Estimates for ideal, clean interfaces

ML-predicted r2SCAN+rVV10 run on NbN (10-10) [P-6m2]/PdGe (011) [Pnma] stack finished: ideal work of separation (W_sep) = 1.2 J/m2
ML-predicted r2SCAN+rVV10 run on P63/mmc Co(0001) on Fm-3m Ag(110) finished: ideal work of separation (W_sep) = 2.4 J/m2